Estimates for ideal, clean interfaces

Crystal; Method; Remark; Work of separation [J/m²]
Nb2AlC(0001) (P6_3/mmc) covered by MoC(11-20) (P-6m2); estimated r²SCAN+rVV10; -; 5.17
I4/mmm WSi2(001) on Ia-3 Sc2O3(100); estimated r²SCAN+rVV10; this method failed a lab check: work of separation; 1.72
P21/m HfS3(001) on C2/c BiVO4(010); estimated r²SCAN+rVV10; -; 0.28
P-3m1 SiTe2(0001) on Im-3m W(111); estimated r²SCAN+rVV10; -; 2.8
Pmc21 AlInN2(010) [wurtzite (10-10)] on P-3m1 BaMg2P2(10-11); estimated r²SCAN+rVV10; -; 1.18
LiBr(110) (Fm-3m) covered by SrPd5(0001) (P6/mmm); estimated r²SCAN+rVV10; this method failed a lab check: work of separation; 0.77
SrHg(111) (Pm-3m) covered by Rh2P(110) (Fm-3m); estimated r²SCAN+rVV10; -; 2.07
Cmcm HfGe2(010) on Pm-3m YAg(100); estimated r²SCAN+rVV10; -; 3.64
Cu6Sn5(100) (C2/c) covered by LiPd(0001) (P-6m2); estimated r²SCAN+rVV10; -; 2.25
YGa2(11-20) (P6/mmm) covered by Zr5Al3C(0001) (P6_3/mcm); estimated r²SCAN+rVV10; -; 3.03
β-silicon nitride-structured Si3N4(10−10) covered by Tl(0001); estimated r²SCAN+rVV10; this method failed its lab check; 0.81
YCu5(11-21) (P6/mmm) covered by Co(111) (Fm-3m); estimated r²SCAN+rVV10; -; 3.38